ML estimates for possibly hypothetical materials (not simulated directly)

ML-vdW-DF3-opt2 predicts that AgAl2O4 in Pnnm, orthorhombic has an estimated VBM–CBM gap of 0.5 eV.
ML-r2SCAN+U predicts that SrCaCl5 in C2/c, monoclinic has an estimated VBM–CBM gap of 0.5 eV.
ML-DFT (r2SCAN) gives Ba6Sr6Zr5CuAgSb7 in R-3m, rhombohedral an estimated VBM–CBM gap of 0.0 eV.
ML-DFT (r2SCAN) predicts that Sc4YO5 in P21/c, monoclinic has an estimated VBM–CBM gap of 0.0 eV.
ML-r2SCAN+rVV10 predicts that Ho2CTe in R-3m (remark: 4f levels left out) has an estimated VBM–CBM gap of 0.0 eV.
ML-DFT (r2SCAN) gives Sc4InSnN2 in P-6m2, hexagonal an estimated VBM–CBM gap of 0.0 eV.
ML-r2SCAN+rVV10 gives LiAuSnSe3 in C2/m, monoclinic an estimated VBM–CBM gap of 0.6 eV.
ML-DFT (r2SCAN) predicts that CeRhCd2 in Cmcm has an estimated VBM–CBM gap of 0.0 eV.
ML-DFT (r2SCAN) predicts that NaSr6In2O6 in I4/mmm, tetragonal has an estimated VBM–CBM gap of 0.0 eV.
ML-optB86b-vdW predicts that ScTeSi4 in C2/m, monoclinic has an estimated VBM–CBM gap of 0.0 eV.
ML-DFT (r2SCAN) predicts that CaMg11Rh in C2/m has an estimated VBM–CBM gap of 0.0 eV.
ML-DFT (r2SCAN) gives YZn2Co2 in I4/mmm, tetragonal an estimated VBM–CBM gap of 0.0 eV.